These calculated values have been blurred a little, so none is exact

crystal & space group & system & theory & remark & result \\
\hline
zinc-blende aluminum arsenide & F$\bar{4}$3m, cubic & aluminum-vacancy-assisted migration of aluminum-site zinc, net charge -4 & approximate DFT (r2SCAN) & The guest and the vacancy have formal charges of one sign, so they may repel, and be kept together only by the definition & ΔE$_{m}$ for 3D migration 1.51 eV \\
BN & F-43m & Sb migration by the interstitial mechanism, zinc-blende, charge +3 & approximate DFT (r2SCAN) & r2SCAN's barrier changed by -0.38 eV from the smaller supercell to the larger, so it may not be converged in the cell's size & ΔE$_{m}$ for 3D migration 6.63 eV \\
β-gallium oxide & C2/m, monoclinic & oxygen-vacancy-assisted migration of oxygen-site nitrogen, singly positive & approximate DFT (r2SCAN) & - & migration energy barrier along the [0 1 0] direction 2.11 eV \\
ZnTe & F-43m & Sc migration by the vacancy mechanism, zinc-blende, on Zn's site, paired with a vacancy of Zn, charge -1 & approximate DFT (r2SCAN) & - & ΔE$_{m}$ for 3D migration 1.75 eV \\
monoclinic zirconia & P2$_{1}$/c, monoclinic & diffusion of interstitial chlorine, singly positive & approximate hybrid DFT (HSE06) & The r2SCAN search in 96 sites also met a path whose top is at only about 1.2 eV & migration energy in the (1 0 0) plane 1.95 eV \\
In2O3 & Ia-3 & Pd migration by the interstitial mechanism, bixbyite, charge +2, unpaired electrons: 2 & approximate DFT (r2SCAN) & The lowest form's or the saddle's largest moves, in the smaller cell and then in HSE06, add up to over 0.8 Å, so HSE06's value is less sure; If the spin changes on the way, to 0 unpaired electrons, the barrier in r2SCAN could be as low as 1.35 eV; If the spin changes on the way, to 0 unpaired electrons, the barrier in HSE06 could be as low as 1.25 eV & ΔE$_{m}$ for 3D migration 1.48 eV \\
4H-silicon carbide & P6$_{3}$mc, hexagonal & silicon-vacancy-assisted migration of silicon-site bismuth, singly positive, unpaired electrons: 2 & approximate DFT (r2SCAN) & - & migration energy in the (0 0 1) plane 6.2 eV \\
zinc-blende boron arsenide & F$\bar{4}$3m, cubic & diffusion of interstitial tantalum, net charge 0, unpaired electrons: 1 & approximate DFT (r2SCAN) & - & ΔE$_{m}$ for 3D migration 3 eV \\